Approximate values: calculated results with some random noise added.

For F replacing O adjacent to B replacing Si (FO–BSi) in tetragonal HfO₄Si (I4₁/amd), the donor level (+/0) above E_v at the approximate r²SCAN level of theory is about -0.06 eV.
For Se_Si in the film at the a-Ti₀.₅₀Si₀.₅₀/Si interface (wide sample 9, site 1, coordination: 2 Ti, 2 Si), we find the approximate HSE06 (Ansatz, unrelaxed) energy change on segregation from the bulk to be -2.3 eV.
[approximate HSE06] The E_b for neutral pair from neutral constituents (positive if bound) for a H interstitial adjacent to F replacing O (Hᵢ–F_O) in rhombohedral AlLaO₃ (R3̄c) is 3.20 eV.
Approximate r²SCAN puts the migration energy along [0 1 0] for As migration by the interstitial mechanism in GeO2 (P3121, α-quartz, charge +3) at about 0.38 eV.
The energy of partitioning from GaN into Al₀.₂₅Ga₀.₇₅N for substitutional Cd on the Al or Ga site at the Al₀.₂₅Ga₀.₇₅N/GaN(0001) heterointerface (2.85×10¹⁴ atoms/cm²), according to approximate HSE06, is about -0.01 eV.
As for substitutional Al on the Ga or In site at the In₀.₅Ga₀.₅P/GaAs(001) heterointerface (1.56×10¹⁴ atoms/cm²), the segregation energy E_seg from the GaAs interior with approximate r²SCAN comes out at about -0.18 eV.
Estimated donor level (+/0) above E_v for Ti replacing Ga (TiGa) in beta-Ga₂O₃ (approximate r²SCAN): 2.53 eV.
Note on the InAs₁₋ₓPₓ (x = 0.3125)/InAs interface, strained to GaSb (001): hole barrier from the first layer into the second layer with approximate HSE06 + spin-orbit coupling is 0.12 eV.
For the work of separation per unit area for a trigonal SrMg₂Bi₂(0001)/hexagonal MoSe₂(0001) stack, the approximate r2SCAN+rVV10 value is about 0.43 J m⁻².
Modelling Si₀.₅Ge₀.₅ contacted by amorphous Ti₀.₅₀(Si,Ge)0.50 with arsenic substituted for germanium at site 17 of the film (adjacent to 5 Ti, 1 Ge and 3 Si, wide sample 3) with approximate HSE06 + spin-orbit coupling, one finds that the electron SBH shift is about -0.03 eV.
The approximate HSE06 prediction for the metastable acceptor level (0/-) below E_c of a Zn vacancy adjacent to Al replacing Ga (VZn–AlGa) in monoclinic indium gallium zinc oxide (InGaZnO₄) (P2/m, compositionally ordered alloy) (remark: the host may rearrange around Al_Ga–v_Zn(0); Al_Ga–v_Zn can rearrange into a lower defect) is 1.71 eV.
